Estimated by a model fitted to DFT

## P-31m CaSb2O6(10-11) on P-3m1 ZrS2(0001)
ML-r2SCAN+rVV10 results
work of separation: 0.28 J/m²

## Li(110) on Ta2B(101) (CuAl2 structure)
ML-r2SCAN+rVV10 results
remark: this method has passed no lab check, and failed one on pairs that react
work of separation: 2.31 J/m²

## Sr(001) in contact with RhSi(110) (FeSi structure)
ML-r2SCAN+rVV10 results
remark: this method has passed no lab check, and failed one on pairs that react
work of separation: 2.03 J/m²

## AcH2(110)/Fe3Al(110) junction
ML-r2SCAN+rVV10 results
work of separation: 1.64 J/m²

## Y2BiO2(101)/ZrTe(11-20) junction
ML-r2SCAN+rVV10 results
work of separation: 1.28 J/m²

## LaRh2(111)/CoGa(111) junction
ML-r2SCAN+rVV10 results
work of separation: 3.12 J/m²

## Sr2ZnN2(110)/MnTe(10-10) junction
ML-r2SCAN+rVV10 results
work of separation: 0.55 J/m²

## AuSn(10-10)/Pt(100) junction
ML-r2SCAN+rVV10 results
work of separation: 2.97 J/m²

## KYS2(0001)/Rb2PbCl6(111) junction
ML-r2SCAN+rVV10 results
work of separation: 0.45 J/m²

## Zr3Al3C5(0001)/InGaO3(10-10) junction
ML-r2SCAN+rVV10 results
remark: this method failed a lab check: work of separation
work of separation: 2.56 J/m²

## SmRh(111)/LiGa(111) junction
ML-r2SCAN+rVV10 results
work of separation: 2.13 J/m²

## PtSn(10-11)/MoSi2(101) junction
ML-r2SCAN+rVV10 results
work of separation: 2.73 J/m²